Machine-learning estimates, not calculations

| Compound | Method | Remark | Interface separation energy [J/m²] |
|---|---|---|---|
| cubic LaSn3(100)/rhombohedral AgInO2(01-12) | ML-r2SCAN+rVV10 | this method failed a lab check: work of separation | 1.4 |
| hexagonal Zr5Al3C(0001)/rhombohedral Ge4As2Te7(0001) | ML-r2SCAN+rVV10 | this method failed a lab check: work of separation | 2.4 |